Read every value below as a machine-learned estimate of what the stated method would give, not as a calculation or measurement. Some random noise has been added.

Q: What is the ML-r2SCAN interfacial segregation energy (energy at the preferred interface site, taking the semiconductor interior as zero) for one S atom in an interstitial position at the junction of CaGe and Ge(110) (remark: an idealized interface)? A: -3.10 eV.
Method: ML-r2SCAN; property: segregation energy (negative when the best interface site is more stable than a site inside the semiconductor); structure: Au at an interstitial site located at the Si(001)/Hf5Ge3 (Mn5Si3 type) boundary (remark: an idealized interface); value: -2.84 eV.
This section concerns bixbyite-type Sc2O3(110) covered first with 10.3 Cl atoms per square nanometre and then with Fe(110) (remark: this method failed a lab check: a work of adhesion's change between two substrates), whose work of separation after relaxation in ML-r2SCAN+rVV10 is 0.6 J/m².
Applied to the Y(0001)/HfC(001) (rock salt structure) interface with P at 0.89 monolayer coverage (remark: this method has passed no lab check, and failed one on pairs that react), ML-r2SCAN+rVV10 gives the separation energy per unit area (after relaxation, impurity kept on the side that minimizes the energy) as 1.83 J/m2.
The predicted interstitial detachment energy (cost of moving the added interstitial far from the cluster, all species neutral) for a single Zn interstitial attached to the Sb2V complex in silicon, using ML-HSE06, is 4.7 eV.
Q: What is the ML-HSE06 binding energy (cost of moving the two defects far apart, all species neutral) for the As-on-Al substitution adjacent to Mo at an interstitial site in wurtzite AlN? A: about 1.1 eV.
Density functional theory with ML-HSE06 puts the neutral complex binding energy for the nearest-neighbour pair of P at a site normally held by Mo and one P atom in place of a host Mo atom in monolayer MoTe2 at 1.1 eV.
Evaluating the work of separation for the Ru(0001)/MgO(110) (rock salt structure) interface after the addition of 9.6 atoms/nm² of Al (remark: not checked against measurements) with ML-r2SCAN gives 2.3 J/m2.
The pair dissociation energy (energy needed to split the neutral pair into isolated neutral defects) for the F vacancy immediately neighbouring Ba on the Ca sublattice in CaF2 (Fm-3m), according to ML-HSE06, is -0.1 eV.
For the neutral binding energy (referenced to the two isolated neutral defects, positive if pairing is favoured) of Ca at a site normally held by Ge immediately neighbouring P at a site normally held by O in GeO2 (P3121), ML-HSE06 yields 5.42 eV.
The value we adopt for the ML-r2SCAN dopant segregation energy of the Cu interstitial at the Cu (fcc)/Si(110) interface (remark: an idealized interface) is -1.06 eV.
What does ML-r2SCAN give for the separation energy per unit area (after relaxation, impurity kept on the side that minimizes the energy) of the Cu(111)/IrO2(101) (rutile structure) interface with S at 0.56 monolayer coverage (remark: not checked against measurements)? 0.88 J/m².
